Estimated by a model fitted to DFT

According to surrogate r2SCAN+rVV10, Pm-3m TbZn(111) on Pm-3m YB6(111) has an ideal work of separation (W_sep) of 2.3 J/m^2. According to surrogate r2SCAN+rVV10, Fm-3m Au(110) on P-3m1 Ag2BaS2(10-11) (remark: this method failed a lab check: work of separation) has an ideal work of separation (W_sep) of 1.2 J/m^2. According to surrogate r2SCAN+rVV10, a Nb5Si3(100) [I4/mcm]/MgS(100) [Fm-3m] junction (remark: this method failed a lab check: work of separation) has an ideal work of separation (W_sep) of 1.6 J/m^2. According to surrogate r2SCAN+rVV10, Fd-3m ZnFe2O4(100) on R-3m KYS2(10-14) has an ideal work of separation (W_sep) of 1.3 J/m^2.